Properties predicted by machine learning for real and hypothetical materials.

[ML-r2SCAN meta-GGA] Y2Ru2Al3 (C2/m, monoclinic): ħω_p = 3.4 eV
[ML-r2SCAN+D4] Na4SbO4I (Cmmm), (021) surface: E_surf = 0.5 J/m²
[ML-RPBE] ReNb (Pm-3m, cubic), (111) surface: ΔE_H (RPBE) = -0.7 eV
[ML-r2SCAN meta-GGA] Fe in Cu at 550 K: Gibbs free energy of grain boundary segregation = -0.1 eV
[ML-r2SCAN+rVV10] Li3Ge2Te6 (I4/mmm): predicted energy gap = 0.0 eV
[ML-r2SCAN meta-GGA] crystalline WYN2 gate electrode on a-Al2O3 (remark: a learned potential made the glass; this method failed a lab check): metal gate effective work function = 3.9 eV
[ML-r2SCAN with HSE06's shift] non-crystalline Ta0.54Ge0.46O2.27 (remark: a learned potential made the glass; this method failed a lab check): predicted optical band gap Eg from the Tauc plot = 5.0 eV
[ML-r2SCAN+rVV10 with HSE06 band edges] Cd5SeS4 (R3m), F on Se's site, in the growth that favours it most (remark: further charges may be stable): ΔHf (EF = E_VBM + Eg/2) = 0.5 eV